Machine-learning estimates for possibly hypothetical materials (not first-principles results):

trigonal La2O3(0001) grown on MgF2(100)
functional: ML-r2SCAN+rVV10 with HSE06 band edges
conduction offset (film less substrate): -0.49 eV

Sb2S3(100) grown on Si2N2O(010)
functional: ML-r2SCAN+rVV10 with HSE06 band edges
conduction offset (film less substrate): -3.72 eV